Machine-learning estimates, not calculations

[ML-predicted r2SCAN+rVV10] Pm-3m TmAu(110) on Fm-3m SrCl2(110) (remark: this method failed a lab check: work of separation): W_sep = 0.97 J/m^2